Estimates for ideal, clean interfaces

Within ML-estimated r2SCAN+rVV10, a film of hexagonal Ru(0001) on monoclinic ZrTe3(10-1) is found to have a work of separation of 2.27 J/m².

a film of monoclinic PbTi3O7(001) on tetragonal CuInS2(101) was studied in ML-estimated r2SCAN+rVV10, where its work of separation equals 0.62 J/m².

Within ML-estimated r2SCAN+rVV10, a film of hexagonal V2AlC(10-10) on hexagonal SrCuAs(10-10) (remark: this method failed a lab check: work of separation) is found to have a work of separation of 0.94 J/m².

a film of half-Heusler NbFeSb(100) on tetragonal Pb2ZrTiO6(110) [perovskite (100)] was studied in ML-estimated r2SCAN+rVV10, where its work of separation equals 1.76 J/m².